ML-r²SCAN gives CaPd3Te2 (C2/m) an absorptive part of the interband relative permittivity at 0.75 eV of 26.9.
ML-r²SCAN gives Co4 Ge4 N3 Y3 (I4/mmm, tetragonal) an absorptive part of the interband relative permittivity at 0.75 eV of 20.4.
ML-r²SCAN gives Rh6 V1 Zr1 (P4/mmm, tetragonal) an absorptive part of the interband relative permittivity at 0.75 eV of 48.2.
ML-r²SCAN gives LaScIr2Zn2 (P-3m1) an absorptive part of the interband relative permittivity at 0.75 eV of 42.0.
ML-r²SCAN gives Ge1 In1 Pt2 Sr1 (P4/nmm, tetragonal) an absorptive part of the interband relative permittivity at 0.75 eV of 45.1.
ML-r²SCAN gives Y5Pt2Zn5 (P-1) an absorptive part of the interband relative permittivity at 0.75 eV of 59.
ML-r²SCAN gives Er3Mg3Ti3Zn4Pd2 (P-3m1) an absorptive part of the interband relative permittivity at 0.75 eV of 54.
ML-r²SCAN gives Ga1 Ni2 Sc3 (P4/mmm, tetragonal) an absorptive part of the interband relative permittivity at 0.75 eV of 26.7.